Surrogate-model predictions for possibly hypothetical materials:

[ML-DFT-r2SCAN] AgZn₄Al(101̄) slab (C2/c, monoclinic): E_surf = 0.78 J/m^2
[ML-DFT-r2SCAN] KCo₃Si₈Ru(101̄2) slab (P3̄m1, trigonal): E_surf = 1.09 J/m^2